Machine-learning estimates, not calculations

Cmcm ScSi(111) on Fm-3m Ac(110)
functional: ML-r2SCAN+rVV10
work of separation: 1.49 J m⁻²

LaRu2(100) on tetragonal zirconia(100)
functional: ML-r2SCAN+rVV10
remark: this method failed a lab check: work of separation
work of separation: 2.08 J m⁻²

Pnma Ca2Sn(001) on P4mm PbTiO3(100)
functional: ML-r2SCAN+rVV10
work of separation: 1.93 J m⁻²

Fm-3m LaTe(100) on Pm-3m MgAu(110)
functional: ML-r2SCAN+rVV10
work of separation: 1.28 J m⁻²